Li4Yb(BO3)2 [Pnnm] by ML-r2SCAN meta-GGA => E_coh 5.5 eV atom⁻¹
GdPt2Sn [P63/mmc] by ML-r2SCAN meta-GGA => E_coh 5.7 eV atom⁻¹
La4Al16CuIr3 [P-62m] by ML-r2SCAN meta-GGA => E_coh 4.7 eV atom⁻¹
La2Ni3IrSi4 [P-4m2] by ML-r2SCAN meta-GGA => E_coh 5.6 eV atom⁻¹